formula  symmetry  case  method  remark  result
Nb₃Au contact on AlGaN₂(0001)  -  -  ML-r2SCAN with HSE06 band edges  this method failed a lab check  n-type SBH 1.03 eV
ZnCuSr  C2/m  (203̄) facet  ML-RPBE  -  energy of sulfur adsorption with the revised Perdew–Burke–Ernzerhof (RPBE) functional -2.26 eV
YAs2  I41/amd  (107) surface  ML-r2SCAN meta-GGA  -  WF 4.20 eV
AlNaRb₂As₂  Pmn2₁  -  ML-r2SCAN+rVV10  -  effective mass of a hole (m*_h) 1.13 mₑ